ML estimates for materials that may not exist (not calculations).

| crystal | space group | theory | result |
|---|---|---|---|
| LiSiBO4 | #82 | ML-DFT-r2SCAN | vibrational Helmholtz energy A_vib at 100 K 108.5 meV/atom |
| Mo2CoPt | #47 | ML-DFT-r2SCAN | unscreened Drude ħω_p 4.95 eV |